Na8Ti2HgPO11 (P21/c, no. 14); ML-r2SCAN; ionic dielectric constant: 6.9
Be2Si2As3P (C2); ML-r2SCAN; ionic dielectric constant: 1.02
Na2Mn2Te3 (C2/c, no. 15); ML-r2SCAN and HSE06; ionic dielectric constant: 4.00
Sr(AsF6)2 (P-1); ML-r2SCAN+rVV10 and HSE06; ionic dielectric constant: 3.54
La2Si2O7 (Pnma, no. 62); ML-PBEsol; ionic dielectric constant: 9.5
Y2S3 (Pnma, no. 62); ML-r2SCAN and r2SCAN+rVV10; ionic dielectric constant: 10.2
TlCdI3 (Pnma, no. 62); ML-r2SCAN and r2SCAN+rVV10; ionic dielectric constant: 10.2
MgBeGe2P4 (I-4, no. 82); ML-r2SCAN; ionic dielectric constant: 1.81
Pr2O3 (P-3m1, no. 164); ML-r2SCAN; ionic dielectric constant: 15.8
SrAl3H6Cl5 (C2/m, no. 12); ML-r2SCAN; ionic dielectric constant: 2.68
LaYSn2O7 (P21/c); ML-r2SCAN and HSE06; ionic dielectric constant: 12.9
BaBOF3 (P21/c, no. 14); ML-r2SCAN; ionic dielectric constant: 6.3
PrOCl (P4/nmm); ML-r2SCAN; ionic dielectric constant: 9.4
Ba3Tm4O9 (R3, no. 146); ML-r2SCAN; ionic dielectric constant: 23.3
BaNi2O4 (P21/m, no. 11); ML-r2SCAN+U and HSE06; ionic dielectric constant: 7.1
Li2CuAsS4 (I-4, no. 82); ML-r2SCAN; ionic dielectric constant: 2.26
Ag6CaF8 (I-4, no. 82); ML-r2SCAN; ionic dielectric constant: 9.0
CuSeO4 (Cmcm); ML-r2SCAN; ionic dielectric constant: 4.38
CeSnO4 (C2/m, no. 12); ML-r2SCAN+U and HSE06; ionic dielectric constant: 13.6
Li3GaTe3 (Pnma, no. 62); ML-r2SCAN; ionic dielectric constant: 4.26
Ag2BaGeSe4 (P63/mmc, no. 194); ML-r2SCAN; ionic dielectric constant: 6.7
AgBi2O3Cl (P21/m, no. 11); ML-r2SCAN and r2SCAN+rVV10; ionic dielectric constant: 27.9
CsSi3Ag2Te6Au2 (I-4); ML-r2SCAN and r2SCAN+rVV10; ionic dielectric constant: 3.34
Nb3Bi(PO4)6 (R3); ML-r2SCAN; ionic dielectric constant: 9.2